Estimates, from a fitted model

For each compound: ML-estimated T_m [K]; ML-estimated atomic volume Ω [Å³ per atom]
Li6Nd3As5 1657 19.75
AuBr7Se 384 32.7
BaCdSiS4 1387 25.3
YbCo2Ge 1542 14.49
YbTi11 1572 18.47
Nb2TeN2O10 900 14.34
N0.93B0.07 205 15.16
Al2Ga 624 17.22
WBr4O 516 27.3
Mn3Au2 [Im-3m] 1514 16.11
Tm3AlP4 2219 21.2
Y2InNi2 1340 20.3
Hf5Se4 2102 21.0
Ca2GaCl7 681 27.5
Ir7P3 1926 14.08
GaH4Cl5 206 21.1